ML-BEEF-vdW, on RPBE's structures predicts that the (0001) facet of La3InSn2 [P6/mmm] has an adsorption energy ΔE_O calculated with the BEEF-vdW functional of -2.79 eV.
ML-r2SCAN+U predicts that the (102) surface of Ba2WO5 [I4cm] (from the bulk band edges) has an ionization energy of 5.41 eV.
ML-HSE06 predicts that Se-site N (N_{Se}) in WSe2 [P63/mmc] (remark: further charges may be stable) has a (0/1-) level relative to the valence band maximum of 0.29 eV.
ML-HSE06 + spin-orbit coupling gives an In0.5Ga0.5As0.9375P0.0625/Ga0.375In0.625As heterostructure, pseudomorphic on InP(001) (remark: this method failed a lab check) a valence-band offset (In0.5Ga0.5As0.9375P0.0625 minus In0.625Ga0.375As) of -0.04 eV.
ML-r2SCAN predicts that YGa6 on a Si(111) substrate has an interfacial energy per unit area (γ_int) of 0.36 J/m2.
ML-r2SCAN gives RbAg3Zn4F12 [Im-3] (remark: without LO-TO splitting) a highest phonon wavenumber at q = 0 (without LO–TO splitting) of 453 cm⁻¹.
ML-r2SCAN gives Tl2Ta4O11 [C2/c] a shear modulus μ of 67 GPa.
ML-r2SCAN predicts that Th2SiGe [P21/m] has an intraband plasma frequency of 3.32 eV.
ML-r2SCAN gives glassy (P2O5)0.754(PbO)0.246 (remark: a learned potential made the glass) an ε_s of 7.12.
ML-HSE06 + spin-orbit coupling gives In0.375Ga0.625As0.8125Sb0.1875/Al0.1875Ga0.8125Sb on InP0.9375Sb0.0625(001) (remark: this method failed a lab check) a valence-band offset (In0.375Ga0.625As0.8125Sb0.1875 minus Al0.1875Ga0.8125Sb) of -0.50 eV.
ML-HSE06 + spin-orbit coupling predicts that an AlSb/In0.1875Al0.8125As0.375Sb0.625 heterostructure, pseudomorphic on InP(110) (remark: this method failed a lab check) has a valence-band offset (AlSb minus In0.1875Al0.8125As0.375Sb0.625) of 0.21 eV.
ML-PBEsol gives the (0001) surface of Ta3Mo2GeC4 [P63/mmc] a work function Φ of 5.11 eV.
ML-r2SCAN+D3 predicts that amorphous Ge45Si7Se28S20 (remark: a learned potential made the glass) has a predicted electronic gap not counting tail states of 1.53 eV.
ML-r2SCAN gives GeO₂-doped HfO₂ glass (10 mol% GeO₂) (remark: a learned potential made the glass) an ε_s of 17.9.
ML-r2SCAN and r2SCAN+rVV10 predicts that NaAlPo2 [I4/mcm] has a static dielectric constant ε_0 of 17.4.
an ML model of the study of a defect (r2SCAN+rVV10, against HSE06's band edges) predicts that Ba-site As (As_{Ba}) in LiBaBS3 [P21/c] (remark: further charges may be stable) has a ΔH_f of the defect at E_F = E_VBM + E_g/2 in its most favorable growth limit of 1.40 eV.
ML-r2SCAN+rVV10 gives Gd2TaCu2Sb3Se10 [Cmc21] a predicted VBM–CBM gap of 0.64 eV.
ML-r2SCAN+D3 predicts that glassy Ge32Si21Se47 (at.%) (remark: a learned potential made the glass) has an energy of formation per atom of -0.13 eV/atom.
ML-r2SCAN+U gives RbRaCuF5 [Pm] a hole effective mass of 6.5 m_0.
ML-r2SCAN+rVV10 with HSE06 band edges gives 1L-GeS/TiSe2 (remark: this method failed a lab check) a φ_Bn of 2.06 eV.
ML-r2SCAN gives the (21-1) facet of Y20Sn12C [P2/m] a surface energy σ of 1.11 J/m2.
ML-r2SCAN+rVV10 with HSE06 band edges predicts that Ta2O5(111) (B-type pentoxide structure) covered by TiN(001) has a φ_Bn of 0.61 eV.
ML-r2SCAN+rVV10 gives MgO2Cl2 [C2/m] a hole effective mass of 7.6 m_0.
ML-r2SCAN+U gives Zn2Ta2VO8 [P3m1] an electron effective mass m* of 2.36 m_0.
ML-r2SCAN+rVV10 predicts that antifluorite Li2O(111)/cubic MgAg(111) (remark: this method failed a lab check) has an interface separation energy of 0.82 J/m2.
ML-r2SCAN+rVV10 with HSE06 band edges predicts that a vacancy on the Ag sublattice (V_{Ag}) in Li2Al3AgTe6 [P42/ncm] (optimal growth conditions for forming the defect) (remark: further charges may be stable) has a defect formation energy with E_F halfway between the VBM and CBM of -0.11 eV.
ML-r2SCAN+rVV10 with HSE06 band edges gives 1L-PtS2/Mg(10-10) (remark: this method failed a lab check) a φ_Bn of 1.13 eV.
ML-G0W0 with spin-orbit coupling gives K5GeAs3 [P21/c] a predicted VBM–CBM gap of 1.73 eV.
ML-r2SCAN predicts that Ga12O17 [C2/m] has a shear modulus μ of 69 GPa.
ML-r2SCAN gives a neutral vacancy on the F sublattice (V_{F}) in Na2RuF6 [P42/mnm] (in the fluorine-rich limit) a formation enthalpy of 4.16 eV.
ML-r2SCAN gives an AlBe gate electrode on amorphous HfO2 (remark: a learned potential made the glass; this method failed a lab check) a metal gate effective work function of 3.46 eV.
ML-r2SCAN predicts that the (001) facet of Ti3Ru3AsP2 [I41/a] has a work function Φ of 4.04 eV.